Estimates, from a fitted model

Pd2PrO5 has an ML-estimated bulk modulus of approximately 180 GPa. ErTeF has an ML-estimated bulk modulus of approximately 43 GPa. Ba0.88Sm0.12AlO2.833 has an ML-estimated bulk modulus of approximately 100 GPa. Ti5S2.63Ge0.37 [P63/mcm] has an ML-estimated bulk modulus of approximately 250 GPa. KZn4Sb12 has an ML-estimated bulk modulus of approximately 30 GPa. Cu7C3 has an ML-estimated bulk modulus of approximately 130 GPa. Ti0.72V0.28 has an ML-estimated bulk modulus of approximately 110 GPa. PrNdSi has an ML-estimated bulk modulus of approximately 49 GPa. TlCa2S7H7 [C2/c, monoclinic] has an ML-estimated bulk modulus of approximately 18 GPa. TiAs2O8Cl2 has an ML-estimated bulk modulus of approximately 19 GPa. MoNa2O3 has an ML-estimated bulk modulus of approximately 90 GPa. Ni0.75Co1.25B has an ML-estimated bulk modulus of approximately 240 GPa.